ML-DFT-HSE06 predicts that an As-on-Sn antisite (As_Sn) in As4 Ge1 Sn2 (I-4) (remark: further charges may be stable) has a transition level above valence band (+1/0) of 0.6 eV.
ML-DD-RSH-CAM gives Br replacing S (Br_S) in Bi1 Rh1 S1 (P2_13) (remark: further charges may be stable) a transition level above valence band (+1/0) of 0.8 eV.
ML-DFT-HSE06 gives a vacancy on the O sublattice (V_O) in C6H12O8·H2O (P-1) (remark: further charges may be stable) a transition level above valence band (+1/0) of 1.1 eV.
ML-r²SCAN with HSE06 band edges predicts that P on N's site in Al3O3N (R-3m) (remark: further charges may be stable) has a transition level above valence band (+1/0) of 1.9 eV.